Estimated by a model fitted to DFT

Rh, In_Rh bound to a nearest-neighbour Rh vacancy, fcc
functional: ML-estimated r2SCAN
migration barrier: 2.04 eV

4H-SiC, Ca_C-V_C pair in charge state +2
functional: ML-predicted r2SCAN
migration enthalpy: 4.74 eV